Machine-learning estimates for materials that may not exist (not calculations):

- Sc2Ti5Cd4Bi2O20 in Fmm2, orthorhombic: ML-r2SCAN meta-GGA (remark: without LO-TO splitting) highest Γ-point phonon frequency 799 cm-1
- Sr2Cu(TaO4)2 in C2/m, monoclinic: ML-r2SCAN meta-GGA (remark: without LO-TO splitting) highest Γ-point phonon frequency 832 cm-1
- Mn2Ti3Sn(PO4)6 in R3, rhombohedral: ML-r2SCAN+U (remark: without LO-TO splitting) highest Γ-point phonon frequency 1212 cm-1
- RaB2O4 in Pccn, orthorhombic: ML-r2SCAN meta-GGA (remark: without LO-TO splitting) highest Γ-point phonon frequency 1461 cm-1
- Sr3Ca4As6H19 in P2/m, monoclinic: ML-r2SCAN meta-GGA (remark: without LO-TO splitting) highest Γ-point phonon frequency 2494 cm-1
- B3As2P in Imm2, orthorhombic: ML-r2SCAN+rVV10 (remark: without LO-TO splitting) highest Γ-point phonon frequency 778 cm-1
- NaSbO2 in P6_3/mmc, hexagonal: ML-r2SCANh (remark: without LO-TO splitting) highest Γ-point phonon frequency 692 cm-1
- Ca3Fe2(TeO3)6 in R-3c: ML-r2SCAN+U (remark: without LO-TO splitting) highest Γ-point phonon frequency 802 cm-1
- Mg2Cd2PoSe3 in C2, monoclinic: ML-r2SCAN+rVV10 (remark: without LO-TO splitting) highest Γ-point phonon frequency 281 cm-1
- KTe3 in Pnma, orthorhombic: ML-r2SCAN+rVV10 (remark: without LO-TO splitting) highest Γ-point phonon frequency 172 cm-1
- Cs3GeF7 in P4/mbm, tetragonal: ML-r2SCAN meta-GGA (remark: without LO-TO splitting) highest Γ-point phonon frequency 620 cm-1
- Ba4P2O in I4/mmm, tetragonal: ML-r2SCAN+rVV10 (remark: without LO-TO splitting) highest Γ-point phonon frequency 302 cm-1